Estimates for ideal, clean interfaces

At the surrogate r2SCAN+rVV10 level, fcc Cu(111) deposited on cubic RhSi(110) shows a work of separation of 3.08 J/m².